These calculated values have been blurred a little, so none is exact

crystal	case	functional	remark	location of ε(+1/0) above the valence band edge [eV]
monoclinic HfO2	Zr_Hf substitution beside aluminum on the hafnium site	approximate HSE06	the host may rearrange around Al_Hf–Zr_Hf(+1)	0.95